Task: estimate the ML-DFT-HSE06 result for CaGe2Br6 (#205).
Answer: predicted E_g 4.20 eV

Q: What does ML-r2SCAN+U+rVV10 give for Cs2RbMn3Cl9 (#166)?
A: The m_h* is 6.0 m_0.